Estimates, from a fitted model

Columns: ML-estimated bulk modulus [GPa]; ML-estimated Young's modulus [GPa]
Sn2Se3 = 32.5, 36.7
CoMnO6Si2 (C2/c) = 116, 149
Ce-Co-Ga compound CeCoGa₅ = 97, 150
CeNi6 = 155, 181
niobium tungsten oxide Nb₀.₂₃W₀.₇₇O = 261, 289
Ta-Bi compound TaBi = 77, 105
Pt-Ti compound PtTi₂ = 187, 198
palladium tantalum oxide Pd₄Ta₂O₉ = 175, 155
LaCu1.84Fe0.16 = 63, 54
Ca-Nb-Rh compound Ca₀.₀₇₂Nb₃Rh₀.₈₂₈ = 203, 210
Mg0.64Ni0.36O = 168, 278
iron oxide Fe₃O = 146, 127
Se₀.₀₅S₀.₉₅ = 10.1, 15.8
Ce₆NiP₄O₂₀ = 128, 147
InWO₄Cl = 40.1, 54
Fe0.8Cu0.2Zn13 = 89, 105
LaCdV = 58, 64
LaCu5 = 93, 85
FePbClO2 = 60, 61
FeAsIr = 176, 163
CaHoO3 = 120, 153
tantalum zirconium nitride Ta₀.₉₆Zr₀.₀₄N₀.₉₂₇ = 327, 452
barium titanium copper oxide BaTi₄Cu₃O₁₂ = 177, 235
CuAs₂F₁₂ = 17.0, 26.1